Estimated by a model fitted to DFT

cubic NaBr(110)/perovskite LaLuO$_{3}$(100) junction by ML-r2SCAN+rVV10 -> work per unit area to separate the interface into two free surfaces 0.95 J/m2